* yttrium thiophosphate (YPS4) (P-1), (011) face, from the bulk band edges: ML-hybrid DFT (HSE06) valence band maximum below the vacuum level 7.1 eV
* AgCuHgPdSe4 (I-4), (001) face: ML-r²SCAN+rVV10 surface energy γ 0.5 J m-2
* TaWZn4 (F-43m): ML-DFT (r2SCAN) predicted bandgap 0.0 eV
* Ga4SiAs2Te (I-4): ML-DFT (r2SCAN) predicted bandgap 1.1 eV
* Ba2PdPO6 (Fm-3m): ML-DFT (r2SCAN) predicted bandgap 0.0 eV
* P63mc ZnO(11-20)/Cmc21 Bi2SiO5(110) heterojunction: ML-r²SCAN+rVV10 with HSE06 band edges valence band offset Ev(film) − Ev(substrate) 0.2 eV
* W(110)/OsO2(110): ML-r²SCAN+rVV10 (remark: this method failed a lab check) separation work 3.9 J m-2
* Fe73B21Ni6 amorphous alloy: ML-DFT (r2SCAN) (remark: a learned potential made the glass; the modulus is about 15% above a fully relaxed glass's) modulus of elasticity in tension 176 GPa
* a-Bi2O3-Nb2O5 (molar ratio 57:43): ML-r²SCAN with HSE06's shift (remark: a learned potential made the glass; this method failed a lab check) predicted optical gap E_opt from Tauc extrapolation 3.7 eV
* a-Te63As20Sb9Ga4Se4: ML-r²SCAN+D3 (remark: a learned potential made the glass) per-atom formation energy 0.0 eV/atom
* CoAlO3 (C2/m), neutral Co vacancy, Co-rich: ML-DFT (r2SCAN) E_form 5.7 eV
* Ca5GeP2 (Pnma), C on P's site: ML-hybrid DFT (HSE06) (remark: further charges may be stable) (−/0) level relative to the valence band maximum 0.5 eV
* ML WSi2N4 on a Ta2Se electrode: ML-r²SCAN+rVV10 with HSE06 band edges (remark: this method failed a lab check) n-type Schottky barrier 0.8 eV
* a-Ga48Ge36Sb8S8: ML-r²SCAN+D3 (remark: a learned potential made the glass) per-atom formation energy -0.2 eV/atom
* Mn2Cr2O3F8 (C2): ML-r²SCAN+U predicted bandgap 0.6 eV
* AlSbO4 (I41md), (110) surface: ML-DFT (r2SCAN) surface energy γ 1.5 J m-2
* Nb3C (Pnma): ML-DFT (r2SCAN) room-temperature resistivity 73 μΩ-cm
* Pn-3m Cu2O(110) on I-42d CuPN2(101): ML-r²SCAN+rVV10 with HSE06 band edges valence band offset Ev(film) − Ev(substrate) 0.5 eV
* Cs2Cd5SnSe8 (Cc): ML-hybrid DFT (HSE06) predicted bandgap 1.8 eV
* LaB6 on GaN(10-10): ML-r²SCAN with HSE06 band edges (remark: this method failed a lab check) n-type Schottky barrier 0.8 eV
* β-AlIn0.25Ga0.75O3/β-Ga2O3 heterostructure, coherently strained to (010)-oriented β-Al0.5In0.5GaO3: an ML model of a dielectric-dependent hybrid+SOC (remark: this method failed a lab check) valence band offset Ev(first layer) − Ev(second layer) -0.1 eV
* Rb2SiS3 (C2/m): ML-r²SCAN+rVV10 average electron effective mass 1.1 mₑ
* vacancy-ordered double perovskite rubidium hexaiodoplatinate(IV), (110) face: ML-r²SCAN+rVV10 surface energy γ 0.2 J m-2
* BaAgGa2Ge (Imm2): ML-DFT (r2SCAN) bulk modulus K 57 GPa
* IrSn2 on Si(111): ML-r²SCAN with HSE06 band edges (remark: this method failed a lab check) n-type Schottky barrier 0.7 eV
* Hf3N2 (R-3m), (01-15) face: ML-RPBE RPBE-calculated oxygen adsorption energy ΔE_O* -3.3 eV
* MgNiSiO4 (Pnma), (120) face: ML-DFT (r2SCAN) surface energy γ 1.4 J m-2
* P-421m AgYTe2(100)/Amm2 BaTiO3(010) heterojunction: ML-r²SCAN+rVV10 with HSE06 band edges valence band offset Ev(film) − Ev(substrate) 3.0 eV
* LiIO3 (Pmn21): ML-DFT (r2SCAN) high-frequency dielectric constant 3.4
* NSrCa (P3m1): ML-DFT (r2SCAN) formation energy -0.8 eV/atom
* P63mc ZnO(11-20) on R-3m RbLaO2(0001), fit 2: ML-r²SCAN+rVV10 with HSE06 band edges valence band offset Ev(film) − Ev(substrate) -2.0 eV
* Fm-3m Au(100) on R-3 CaMgC2O6(10-14): ML-r²SCAN+rVV10 with HSE06 band edges (remark: this method failed a lab check) n-type Schottky barrier 3.7 eV